Approximate values: calculated results with some random noise added.

Note on a complex of a substitutional Be impurity at the B site and N on the B site in h-BN: binding energy of the complex (neutral defects, energy cost of separating the pair) with approximate HSE06 is 2.7 eV.
The approximate r²SCAN with HSE06 band edges number for the hole barrier height of 3C-SiC(001) with a MoP overlayer (remark: this method failed its lab check) is 1.64 eV.
For reference, the approximate HSE06 binding energy of the complex (Fermi level at the conduction band minimum, energy cost of separating the pair) for a complex of a substitutional O impurity at the S site and a vacant S site in 2H-WS<sub>2</sub> is about 0.13 eV.
Approximate r2SCAN predicts the ideal work of separation with unrelaxed surfaces for TcTi on top of HfO<sub>2</sub> (remark: a learned potential made the glass) to be 3.31 J/m2.
The approximate dielectric-dependent hybrid+SOC prediction for the E<sub>v</sub>(β-Al<sub>1.5</sub>In<sub>0.5</sub>O<sub>3</sub>) - E<sub>v</sub>(β-Al<sub>0.75</sub>In<sub>0.25</sub>GaO<sub>3</sub>) of the β-Al<sub>1.5</sub>In<sub>0.5</sub>O<sub>3</sub>/β-Al<sub>0.75</sub>In<sub>0.25</sub>GaO<sub>3</sub> heterojunction grown on β-Ga<sub>2</sub>O<sub>3</sub>(001) (remark: this method failed a lab check: barrier for holes) is about -0.26 eV.
For reference, the approximate r²SCAN+rVV10 (Ansatz, mesh ang: 32) mean segregation energy ΔE<sub>seg</sub> per point defect for the nitrogen-decorated Σ11(113) boundary in cobalt (interstitial site no. 1, supercell of 2 base cells) is -1.2 eV.
Based on approximate r2SCAN, the dopant energy at the interface relative to that in bulk In<sub>0.5</sub>Al<sub>0.5</sub>P for Cd in place of Al, Ga or In at the interface of In0.5Al0.5P on In0.5Ga0.5P(001) (1.55×10¹⁴ per cm²) is estimated at about -0.06 eV.
With the approximate r2SCAN functional, the ΔG<sub>seg</sub> (bulk → GB) for Ge solute in Ag at 700 K works out to about -0.35 eV.
System: a complex of a substitutional Hf impurity at the La site and a substitutional Y impurity at the La site in A-La<sub>2</sub>O<sub>3</sub> (remark: a level of Hf_La(0) may be missing); functional: approximate HSE06; binding energy of the complex (neutral defects, energy cost of separating the pair): about 0.27 eV.
Based on approximate r²SCAN+rVV10 with HSE06 band edges, the E<sub>v</sub>(InSe) - E<sub>v</sub>(ScAl<sub>3</sub>C<sub>3</sub>) for P-6m2 InSe(0001) on P6<sub>3</sub>/mmc ScAl<sub>3</sub>C<sub>3</sub>(0001) is estimated at -1.19 eV.
Modelling migration of the Ag interstitial in gallium arsenide GaAs (charge state +1) with approximate r2SCAN, one finds that the migration barrier for 3D diffusion is 0.3 eV.
